Surrogate-model predictions

| crystal | theory | remark | W_sep [J/m^2] |
|---|---|---|---|
| MoSi2(101) [I4/mmm]/BaMg2Sb2(0001) [P-3m1] stack | ML-predicted r2SCAN+rVV10 | this method failed a lab check: work of separation | 1.45 |